Surrogate-model predictions

Calculations on Ta (110) with a Cs (100) overlayer with ML-estimated r2SCAN+rVV10 yield a work of separation (WoS) of 0.9 J m⁻².

Calculations on KAlF4 (001) with a TiSi (210) overlayer with ML-estimated r2SCAN+rVV10 (remark: this method failed a lab check: work of separation) yield a work of separation (WoS) of 0.23 J m⁻².

With ML-estimated r2SCAN+rVV10, we obtain for Hf2Si (101) with a Zr2Si (101) overlayer a work of separation (WoS) of 4.85 J m⁻².

With ML-estimated r2SCAN+rVV10, we obtain for CoAl(110) on LaScO3(010) (orthorhombic perovskite structure) (remark: this method failed a lab check: a work of adhesion's change between two substrates) an interfacial cleavage energy of 1.38 J m⁻².

Calculations on Pm-3m ZrIr3(100) on I-4 Cu2ZnSnS4(100) with ML-estimated r2SCAN+rVV10 (remark: this method failed a lab check: work of separation) yield a work of separation (WoS) of 3.01 J m⁻².

With ML-estimated r2SCAN+rVV10, we obtain for P63/mmc Mg(10-10) on I-42d AgGaSe2(103) (remark: this method failed a lab check: work of separation) a work of separation (WoS) of 1.22 J m⁻².

Calculations on NaF (100) with a Zr (0001) overlayer with ML-estimated r2SCAN+rVV10 (remark: this method failed a lab check: work of separation) yield a work of separation (WoS) of 0.55 J m⁻².

With ML-estimated r2SCAN+rVV10, we obtain for BiOF (001) with a TiAl3 (112) overlayer (remark: this method failed a lab check: work of separation) a work of separation (WoS) of 1.07 J m⁻².

With ML-estimated r2SCAN+rVV10, we obtain for BaO2 (001) with a KMgH3 (110) overlayer a work of separation (WoS) of 0.47 J m⁻².

Calculations on TiB2 (0001) with an α-W (111) overlayer with ML-estimated r2SCAN+rVV10 yield a work of separation (WoS) of 5.02 J m⁻².

Calculations on the interface between Sb (0001) and MoSi2 (101) (molybdenum disilicide structure) with ML-estimated r2SCAN+rVV10 (remark: this method has passed no lab check, and failed one on pairs that react) yield an interfacial cleavage energy of 1.2 J m⁻².

Calculations on PtSn2 (111) with a W2B (001) overlayer with ML-estimated r2SCAN+rVV10 yield a work of separation (WoS) of 2.73 J m⁻².